A fitted model's guesses (not first-principles results):

ML-r2SCAN run on Cd2In2O5 (space group No. 46) finished: effective mass of electrons = 0.171 mₑ
ML-r2SCAN run on SrGe4O9 (space group P321) finished: effective mass of electrons = 0.38 mₑ
ML-r2SCAN+rVV10 run on CsRbBeBr4 (space group No. 11) finished: effective mass of electrons = 0.36 mₑ
ML-r2SCAN run on SrCd2O2Cl2 (space group No. 14) finished: effective mass of electrons = 0.37 mₑ
ML-r2SCAN+rVV10 run on Ba8H20N2S9 (space group No. 15) finished: effective mass of electrons = 1.04 mₑ
ML-r2SCAN run on ScAl2Ga3Te3S6 (space group P-1) finished: effective mass of electrons = 1.25 mₑ
ML-r2SCAN run on YbAs2P2HO12 (space group No. 143) finished: effective mass of electrons = 26.6 mₑ
ML-r2SCAN run on CaMgS2 (space group No. 160) finished: effective mass of electrons = 0.54 mₑ
ML-r2SCAN+rVV10 run on LiUBr6 (space group No. 162) finished: effective mass of electrons = 10.6 mₑ
ML-r2SCAN run on NaLiNH (space group No. 62) finished: effective mass of electrons = 0.39 mₑ
ML-r2SCAN+U run on Ba24AlV7O40 (space group No. 119) finished: effective mass of electrons = 6.1 mₑ
ML-r2SCAN run on Cu5Hg5Te2Se3Cl5 (space group Pbam) finished: effective mass of electrons = 0.28 mₑ
ML-r2SCAN run on BaBi4Sn4O15 (space group No. 12) finished: effective mass of electrons = 0.73 mₑ
ML-r2SCAN+rVV10 run on SbHBr6 (space group No. 2) finished: effective mass of electrons = 1.07 mₑ
ML-r2SCAN run on RbY(CO3)2 (space group No. 15) finished: effective mass of electrons = 1.18 mₑ
ML-r2SCAN run on Mn3In2Te3O18 (space group No. 155) finished: effective mass of electrons = 3.7 mₑ
ML-r2SCAN run on Sn2Ga2O7 (space group Fd-3m) finished: effective mass of electrons = 0.214 mₑ
ML-r2SCAN run on ScAlZn2Ga2S8 (space group No. 143) finished: effective mass of electrons = 1.55 mₑ
ML-r2SCAN+rVV10 run on Ba5Ga4Se4S7 (space group No. 14) finished: effective mass of electrons = 0.72 mₑ
ML-r2SCAN run on NaTlF4 (space group No. 186) finished: effective mass of electrons = 0.59 mₑ
ML-r2SCAN run on Ca4Ho2ZnPbS9 (space group No. 11) finished: effective mass of electrons = 0.62 mₑ
ML-r2SCAN run on Y4GeS8 (space group No. 22) finished: effective mass of electrons = 0.74 mₑ
ML-r2SCAN+rVV10 run on C19H14IIn (space group No. 2) finished: effective mass of electrons = 4.2 mₑ
ML-r2SCAN+rVV10 run on Cs3MgSr2Cl9 (space group P-3m1) finished: effective mass of electrons = 0.40 mₑ
ML-r2SCAN run on Na6Ca2HfMgCu2Se9 (space group No. 1) finished: effective mass of electrons = 0.73 mₑ
ML-r2SCAN+rVV10 run on CsLuS2 (space group No. 194) finished: effective mass of electrons = 0.48 mₑ
ML-r2SCAN+rVV10 run on C6H8N2O4S (space group No. 11) finished: effective mass of electrons = 4.8 mₑ
ML-r2SCAN+rVV10 run on La6H12O4·H2O (space group No. 5) finished: effective mass of electrons = 2.41 mₑ
ML-r2SCAN+rVV10 run on Si11H12FOsN4O3 (space group No. 1) finished: effective mass of electrons = 7.0 mₑ
ML-r2SCAN+rVV10 run on Fr2KInBr6 (space group No. 225) finished: effective mass of electrons = 0.43 mₑ
ML-r2SCAN run on BaZn2O3 (space group No. 71) finished: effective mass of electrons = 0.34 mₑ
ML-r2SCAN+U run on MgMn5O5F8 (space group No. 14) finished: effective mass of electrons = 4.1 mₑ